Properties predicted by machine learning (not simulated directly):

- BC glass (atomic ratio B:C = 7:93, ρ = 2.987 g/cm³): ML-r2SCAN+rVV10 (remark: a learned potential made the glass) elastic modulus (E) 639 GPa
- 4H-SiC(0001) contacted by YGa2: ML-DFT-r2SCAN energy per unit interface area 1.72 J m⁻²
- IrTiAs(112) slab (Pnma): ML-DFT-r2SCAN WF 4.46 eV
- FrF (Pbcm): ML-r2SCAN+rVV10 effective mass of electrons 0.36 m_0
- Si27Sc7.6O65.4 glass: an ML model of a learned potential mass density 2.43 g/cm^3
- Y2Se3 (Fddd), (001) surface: an ML model of the study of adsorption in HSE06+D4 (starting from r2SCAN's structures) ΔE_O* (HSE06+D4) 1.14 eV
- ReLuO5 (I-4): ML-PBE0 (remark: without LO-TO splitting) maximum zone-center phonon frequency (no LO-TO splitting) 1019 cm^-1
- AlYCS (P63mc): ML-r2SCAN+rVV10 predicted band-gap energy 1.39 eV
- InHg2AgS4 (Cm): ML-HSE06 with spin-orbit coupling where it matters, over all directions effective mass of electrons 0.105 m_0
- Co7As (Im-3m), (211) surface: ML-DFT-r2SCAN surface energy γ 1.95 J m⁻²
- BaTi5O11 (barium pentatitanate) (P21/c), H at an interstitial site (H_i), in the growth that favours it most: ML-r2SCAN with HSE06 band edges (remark: further charges may be stable) defect formation enthalpy with the Fermi energy at midgap -0.36 eV
- TiHf2N4 (Pnma): ML-DFT-r2SCAN effective mass of electrons 0.63 m_0
- Au2Bi3Ga3Zn8 (P-1): ML-DFT-PBEsol bulk resistivity at room temperature 34.2 μΩ cm
- InAlDy6S12 (Pnnm): ML-DFT-r2SCAN shear modulus 41.3 GPa
- PbKSbBr6 (P-31c): ML-r2SCAN+rVV10 valence-band hole effective mass 5.8 m_0
- amorphous SiO2/HfO2 gate stack with 75% Mg–25% Li oxide dipole layer: ML-DFT-r2SCAN (remark: a learned potential made the glass; this method failed a lab check; the HfO2 is largely crystalline) ΔV_th -0.532 V
- Bi2O3N (P1): ML-r2SCAN+U valence-band hole effective mass 2.50 m_0
- Mg3Ca3B2O (Fm-3m), O_i diffusion, path: the easiest: ML-r2SCAN on a learned potential's paths migration barrier E_m 1.38 eV
- LaScO3/Sr0.5Pb0.5Zr0.25Ti0.75O3 on BiAl0.25Sc0.75O3(001): an ML model of a dielectric-dependent hybrid + SOC (remark: this method failed a lab check) CBM of Sr0.5Pb0.5Zr0.25Ti0.75O3 relative to LaScO3 -2.69 eV
- GdNO4 (P2/c): ML-DFT-r2SCAN effective mass of electrons 4.2 m_0
- hexagonal WB2(10-12) with a hexagonal Ti5Si3(10-10) overlayer: ML-r2SCAN+rVV10 (remark: this method failed a lab check) interfacial work of separation 4.79 J m⁻²
- Ag(001)/LaOCl(001) interface: ML-r2SCAN+rVV10 with HSE06 band edges Φ_Bn 1.44 eV
- Hf2TaCo7Ge7 (C222): ML-DFT-r2SCAN ΔH_f -0.27 eV per atom
- Mg2AlGaAsP3 (I-42d): ML-DFT-r2SCAN ε_elec from r2SCAN 8.1
- β-Ga2O3(010) contacted by NiAs2: ML-DFT-r2SCAN energy per unit interface area 1.81 J m⁻²
- Ir13P2 (R-3m): ML-DFT-r2SCAN predicted band-gap energy 0.00 eV
- In6Al14Ti2Sc2Hf (Fmmm): ML-DFT-r2SCAN intraband plasma frequency 3.81 eV
- Ca5MgP (P4/mmm), Mg–Ca exchange defect, charge: 0: ML-DFT-r2SCAN formation energy of a pair of neighbouring anti-site defects 0.62 eV
- Sc2PtRhBa8(11-4) slab (P2/m): ML-DFT-r2SCAN WF 2.40 eV
- TlCaLaCl6 (P2/m): ML-r2SCAN+rVV10 predicted band-gap energy 4.14 eV
- Ag7TlTiTe6 (R-3m): ML-DFT-r2SCAN bulk resistivity at room temperature 124 μΩ cm
- SnPd6La (Fm-3m): ML-DFT-r2SCAN bulk modulus B_0 138 GPa